Surrogate-model predictions:

With ML-r2SCAN meta-GGA, we obtain for the (001) surface of AgAl3Sb2Se2 (P-4m2) an ionisation energy of 5.37 eV.
With ML-r2SCAN meta-GGA, we obtain for the a-Al2O3/largely disordered Al3Hf interface (remark: a learned potential made the glass; this method failed a lab check) a WF_eff of 3.63 eV.
Calculations on the Hg0.625Zn0.375S0.8125Te0.1875–ZnCdS (Zn fraction 0.0625) heterointerface on a (001) GaAs substrate with ML-HSE06 with spin–orbit coupling (remark: this method failed a lab check) yield a barrier height for electrons going from the first layer to the second layer of 0.49 eV.
Calculations on Cd2Fe2O5 (Cc) with ML-r2SCAN meta-GGA yield a shear modulus of elasticity of 35.0 GPa.
Calculations on Th4Ti2Al2Zn3Ga3 (Imm2) with ML-r2SCAN meta-GGA yield a shear modulus of elasticity of 56 GPa.
Calculations on CaLaPt (P4/mmm) with ML-r2SCAN meta-GGA yield a shear modulus of elasticity of 19.9 GPa.
With ML-HSE06 with spin–orbit coupling, we obtain for the In0.25Al0.4375Ga0.3125N–AlGaN (Al fraction 0.5625) heterointerface on a (10−10) Al0.1875Ga0.8125N substrate (remark: this method failed a lab check) a barrier height for holes going from the first layer to the second layer of 0.34 eV.
With ML-r2SCAN+rVV10, we obtain for Si0.92K0.08O1.391N0.326 glass (remark: a learned potential made the glass) a ρ of 2.40 g/cm^3.